# Learned estimates of DFT results (not first-principles results)

ML-r²SCAN run on crystalline Hf3MoN4–a-HfO2 interface, with 4.5 O/nm² at the interface (remark: a learned potential made the glass) finished: unrelaxed work of separation = 5.38 J/m²
ML-RPBE run on Dy5Al2C3 (R-3m), (10-17) facet finished: adsorption energy of H by RPBE = -0.94 eV